Output of a DFT surrogate for materials that may not exist

Task: estimate the ML-r2SCAN+rVV10 result for C4O2Bi10 in P21/c.
Answer: estimated bandgap 0.00 eV

Q: What does ML-r2SCAN+D3 give for melt-quenched amorphous Ga0.5Se0.3S0.2 (remark: a learned potential made the glass)?
A: The formation energy E_f is -0.64 eV per atom.

Q: What does ML-r2SCAN+U+rVV10 give for orthorhombic Tl2WBr4F2 in #46?
A: The effective mass of electrons is 5.0 m0.

Q: What does ML-r2SCAN with hybrid band edges give for a-Ta0.9Ga0.1O2.4/GaN (remark: a learned potential made the glass; this method failed a lab check)?
A: The conduction band discontinuity ΔEc (positive if higher in Ta0.9Ga0.1O2.4) is 1.31 eV.

Task: estimate the ML-r2SCAN result for hexagonal Ba3Sc9Ni8Sn9Ir4Pt3 in #189.
Answer: Drude plasma frequency 2.68 eV

Q: What does ML-r2SCAN+rVV10 with HSE06 band edges give for Ru(0001)/single-layer GeSe (remark: this method failed a lab check)?
A: The Schottky barrier height for electrons is 0.81 eV.

Q: What does ML-r2SCAN+rVV10 give for Ag3PS4(100) [Pmn2_1] grown on BaTiO3(010) [Amm2] (remark: this method failed a lab check)?
A: The work of separation per unit area is 0.73 J/m².

Q: What does ML-r2SCAN+rVV10 give for melt-quenched amorphous Ti0.65Te0.25Hf0.1O2 (remark: a learned potential made the glass)?
A: The Young's modulus (Y) is 93 GPa.

Task: estimate the ML-r2SCAN+rVV10 result for P63/m Nb3S4(11-20) on P-3m1 HfS2(0001) (remark: this method failed a lab check).
Answer: work of separation per unit area 0.39 J/m²

Task: estimate the ML-r2SCAN result for orthorhombic Sc-Zn-Cu-Sn compound Sc2ZnCu8Sn5(010) in #63.
Answer: work function Φ 4.55 eV

Q: What does ML-r2SCAN give for orthorhombic Al-In-Pd-Ru compound Al3In6Pd2Ru in #36?
A: The estimated bandgap is 0.00 eV.

Task: estimate the ML-HSE06 + SOC result for the junction between Hg0.4375Zn0.5625S0.5Se0.5 and Al0.8125Ga0.1875As0.8125P0.1875 on Zn0.0625Cd0.9375S(001) (remark: this method failed a lab check).
Answer: valence band discontinuity ΔEv (positive if higher in Hg0.4375Zn0.5625S0.5Se0.5) -0.40 eV

Task: estimate the ML-RPBE result for the (100) surface of AcAg4Tl in F-43m.
Answer: RPBE adsorption energy of H -0.12 eV

Q: What does ML-r2SCAN+rVV10 give for Rh(110) [Fm-3m] grown on Ca2SnO4(101) [Pbam] (remark: this method failed a lab check)?
A: The work of separation per unit area is 1.68 J/m².

Task: estimate the ML-r2SCAN+rVV10 result for monoclinic Ba6Te3Se2O in #12 (T = 300 K).
Answer: isotopically pure lattice thermal conductivity 1.84 W/m-K

Task: estimate the ML-r2SCAN+rVV10 result for MgCd2ZnTe4 in I-4.
Answer: isotopically pure average lattice thermal conductivity at room temperature (r2SCAN, BTE) 4.9 W/m-K

Task: estimate the ML-HSE06 + SOC result for the junction between AlxGa1−xAs (x = 0.25) and GaAs1−xPx (x = 0.3125) on GaAs(001) (remark: this method failed a lab check).
Answer: valence band discontinuity ΔEv (positive if higher in Al0.25Ga0.75As) -0.06 eV

Q: What does ML-r2SCAN give for monoclinic scandium gallium aluminum oxide Sc2GaAlO6 in #14 (remark: without LO-TO splitting)?
A: The highest Γ-point phonon frequency is 711 1/cm.

Task: estimate the ML-r2SCAN result for amorphous As89Y11 oxynitride with 34% N (remark: a learned potential made the glass).
Answer: formation energy E_f -1.45 eV per atom

Task: estimate the ML model of an optimally tuned hybrid result for monoclinic magnesium cadmium titanium nitride MgCdTi2N4 in #14.
Answer: estimated bandgap 2.15 eV

Task: estimate the ML-r2SCAN+rVV10 result for Cs2HgO2(001) [I4/mmm] grown on NaCl(100) [Fm-3m] (remark: this method failed a lab check).
Answer: work of separation per unit area 0.24 J/m²

Task: estimate the ML-r2SCAN+rVV10 result for rhombohedral RbYSeO in #160.
Answer: estimated bandgap 2.75 eV

Q: What does ML-r2SCAN give for BeW/a-Al2O3 (remark: a learned potential made the glass; this method failed a lab check)?
A: The effective gate work function φm,eff is 3.94 eV.

Q: What does ML-HSE06 give for tetragonal silver thallium fluoride AgTlF4(112) in #140 (from the bulk band edges)?
A: The ionization energy is 8.18 eV.